O4SnYb3 (Pm-3m); ML-DFT-r2SCAN; formation energy: -2.78 eV per atom
CuSb4Sr2 (P-4m2), (001) slab; ML-r2SCAN+rVV10; surface energy: 0.72 J/m²